Values estimated by a neural network for real and hypothetical materials (not simulated directly).

ML-HSE06 predicts that a Gd$_{\mathrm{Mn}}$ center in MnPdPt$_2$O$_6$ (Cmmm) (remark: further charges may be stable; 4f levels left out) has a (+/0) level relative to the valence band maximum of 1.52 eV.

ML-r2SCAN with HSE06 band edges gives a V$_{\mathrm{O}}$ center in barium bromate (Pa-3) (remark: further charges may be stable) a (+/0) level relative to the valence band maximum of 1.83 eV.

ML-HSE06 gives N on O's site in Sr4Ti3O10 (Fmm2) (remark: further charges may be stable) a (+/0) level relative to the valence band maximum of 1.45 eV.

ML-r2SCAN with HSE06 band edges predicts that a B$_{\mathrm{i}}$ center in CaHfAg$_2$B$_{10}$Pb$_2$O$_{21}$ (Cm) (remark: further charges may be stable) has a (+/0) level relative to the valence band maximum of 2.79 eV.

ML-HSE06 predicts that a Dy$_{\mathrm{Al}}$ center in aluminium metaborate (P2$_1$/c) (remark: further charges may be stable; 4f levels left out) has a (+/0) level relative to the valence band maximum of 1.13 eV.

ML-DD-RSH-CAM gives a Te$_{\mathrm{Cl}}$ center in KBiCuCl$_6$ (C2) (remark: further charges may be stable) a (+/0) level relative to the valence band maximum of 2.41 eV.

ML-DD-RSH-CAM predicts that a V$_{\mathrm{O}}$ center in Ca$_2$HfTiSi$_2$O$_{10}$ (P-1) (remark: further charges may be stable) has a (+/0) level relative to the valence band maximum of 5.68 eV.

ML-HSE06 gives a F$_{\mathrm{Se}}$ center in Mg$_6$SeS$_5$ (C2/m) (remark: further charges may be stable) a (+/0) level relative to the valence band maximum of 3.46 eV.

ML-HSE06 gives interstitial H in Zn2InTaN4 (I-42m) (remark: further charges may be stable) a (+/0) level relative to the valence band maximum of 2.63 eV.

ML-r2SCAN+rVV10 with HSE06 band edges gives a Co$_{\mathrm{i}}$ center in yttrium sesquiselenide (Fddd) (remark: further charges may be stable) a (+/0) level relative to the valence band maximum of 1.79 eV.

ML-HSE06 predicts that F on the S site in monoclinic Li₂CeCu₂S₄ (C2/m, No. 12) (remark: further charges may be stable) has a (+/0) level relative to the valence band maximum of 0.89 eV.

ML-HSE06 predicts that a Mn$_{\mathrm{Ba}}$ center in dibarium germanate (P2$_1$/c) (remark: further charges may be stable) has a (+/0) level relative to the valence band maximum of 1.70 eV.

ML-r2SCAN+rVV10 with HSE06 band edges gives Mg on Ga's site in AgGaSe2 (I-42d) (remark: further charges may be stable) a (+/0) level relative to the valence band maximum of 0.01 eV.

ML-r2SCAN+rVV10 with HSE06 band edges gives Tb on Cd's site in Cd5SeTe4 (R3m) (remark: further charges may be stable; 4f levels left out) a (+/0) level relative to the valence band maximum of 1.26 eV.

ML-HSE06 gives interstitial Ca in Ca3C2N4 (Pnnm) (remark: further charges may be stable) a (+/0) level relative to the valence band maximum of 2.86 eV.

ML-DD-RSH-CAM gives a Rh$_{\mathrm{As}}$ center in AuAsO$_4$ (C2/c) (remark: further charges may be stable) a (+/0) level relative to the valence band maximum of 1.42 eV.

ML-HSE06 gives a S$_{\mathrm{As}}$ center in TaRuAs (F-43m) (remark: further charges may be stable) a (+/0) level relative to the valence band maximum of 1.31 eV.

ML-r2SCAN with HSE06 band edges predicts that Ni on Hf's site in Hf2(CN2)N2 (P-3m1) (remark: further charges may be stable) has a (+/0) level relative to the valence band maximum of 0.41 eV.

ML-HSE06 predicts that a V$_{\mathrm{Se}}$ center in MgHfSe$_3$ (R3c) (remark: further charges may be stable) has a (+/0) level relative to the valence band maximum of 1.91 eV.

ML-DD-RSH-CAM gives As vacancy in MgBeSn2As4 (I-4) (remark: further charges may be stable) a (+/0) level relative to the valence band maximum of 0.33 eV.

ML-DD-RSH-CAM gives a V$_{\mathrm{P}}$ center in CdGa$_4$P$_4$Se (R3m) (remark: further charges may be stable) a (+/0) level relative to the valence band maximum of 1.17 eV.

ML-HSE06 predicts that a H$_{\mathrm{i}}$ center in AuAlI$_2$ (Ibam) (remark: further charges may be stable) has a (+/0) level relative to the valence band maximum of 1.02 eV.

ML-HSE06 predicts that an O$_{\mathrm{N}}$ center in YCuHf$_2$N$_4$ (P1) (remark: further charges may be stable) has a (+/0) level relative to the valence band maximum of 1.47 eV.

ML-HSE06 predicts that interstitial Cu in AlF3 (Cmcm) (remark: further charges may be stable) has a (+/0) level relative to the valence band maximum of 7.28 eV.

ML-HSE06 gives a Cl$_{\mathrm{O}}$ center in ordered Ba$_{0.75}$Sr$_{0.25}$O (Cmmm) (remark: further charges may be stable) a (+/0) level relative to the valence band maximum of 3.41 eV.

ML-HSE06 gives As on Cr's site in RbBaCr5Ni3Se12 (P2/m) (remark: further charges may be stable) a (+/0) level relative to the valence band maximum of 0.43 eV.

ML-HSE06 gives an Y$_{\mathrm{Sc}}$ center in cubic scandium trifluoride (remark: further charges may be stable) a (+/0) level relative to the valence band maximum of 1.65 eV.

ML-DD-RSH-CAM gives an In$_{\mathrm{Cd}}$ center in ordered Hg$_{0.25}$Cd$_{0.75}$Se (Pmn2$_1$) (remark: further charges may be stable) a (+/0) level relative to the valence band maximum of 1.56 eV.

ML-r2SCAN with HSE06 band edges predicts that a N$_{\mathrm{O}}$ center in BiNiW$_2$O$_8$ (P-1) (remark: further charges may be stable) has a (+/0) level relative to the valence band maximum of 0.18 eV.

ML-r2SCAN with HSE06 band edges gives a H$_{\mathrm{i}}$ center in RhSbSe (P2$_1$3) (remark: further charges may be stable) a (+/0) level relative to the valence band maximum of 1.12 eV.

ML-r2SCAN with HSE06 band edges gives a Nb$_{\mathrm{Zr}}$ center in zircon (ZrSiO$_4$) (remark: further charges may be stable) a (+/0) level relative to the valence band maximum of 3.80 eV.

ML-HSE06 predicts that a Cl$_{\mathrm{O}}$ center in Ga$_4$SnO$_8$ (C2/m) (remark: further charges may be stable) has a (+/0) level relative to the valence band maximum of 3.86 eV.